Estimates for ideal, clean interfaces

P4/nmm CaHCl(001) on I-42m Cu2ZnGeS4(001) was studied in ML-predicted r2SCAN+rVV10, where its work of separation equals 0.4 J/m².
Zr5Si3(0001) covered by NbAu2(11-20) was studied in ML-predicted r2SCAN+rVV10, where its work of separation equals 3.5 J/m².
HoTl(110) covered by Hf5Te4(100) was studied in ML-predicted r2SCAN+rVV10, where its work of separation equals 1.2 J/m².
CaSe(100) covered by RbMnF3(100) was studied in ML-predicted r2SCAN+rVV10, where its work of separation equals 1.1 J/m².
Within ML-predicted r2SCAN+rVV10, TiSi-terminated Mn5Si3-type Ti5Si3(10−11) covered by CoAl(110) (remark: this method has passed no lab check, and failed one on pairs that react) is found to have a work of separation of 3.4 J/m².
Within ML-predicted r2SCAN+rVV10, fluorite-type PbF2(110) covered by Nb(110) (remark: this method failed a lab check: a work of adhesion's change between two substrates) is found to have a work of separation of 1.3 J/m².
Nb21S8(110) covered by V(100) was studied in ML-predicted r2SCAN+rVV10, where its work of separation equals 4.5 J/m².
Within ML-predicted r2SCAN+rVV10, P63/mmc Ru(10-10) on P63mc CdSe(10-10) (remark: this method failed a lab check: work of separation) is found to have a work of separation of 2.1 J/m².
Within ML-predicted r2SCAN+rVV10, Sr(111) on C(110) (diamond structure) (remark: this method failed its lab check) is found to have a work of separation of 2.6 J/m².
Ni3B(011) covered by ThN(100) was studied in ML-predicted r2SCAN+rVV10, where its work of separation equals 3.3 J/m².
rock salt-type NbN(001) covered by Be(0001) was studied in ML-predicted r2SCAN+rVV10 (remark: this method has passed no lab check, and failed one on pairs that react), where its work of separation equals 2.1 J/m².
Pm-3m TiRe(111) on P63/mcm Y5Ge3(0001) was studied in ML-predicted r2SCAN+rVV10, where its work of separation equals 3.5 J/m².
Mg2PN3(100) covered by Mn2Au(110) was studied in ML-predicted r2SCAN+rVV10 (remark: this method failed a lab check: work of separation), where its work of separation equals 1.2 J/m².
rhombohedral InSe(0001) covered by Mo3Ga(110) was studied in ML-predicted r2SCAN+rVV10 (remark: this method failed a lab check: work of separation), where its work of separation equals 1.8 J/m².
Within ML-predicted r2SCAN+rVV10, Cu2SiS3(010) covered by Rb2SnCl6(110) is found to have a work of separation of 0.4 J/m².
HgPo(110) covered by HfGe2(001) was studied in ML-predicted r2SCAN+rVV10, where its work of separation equals 1.3 J/m².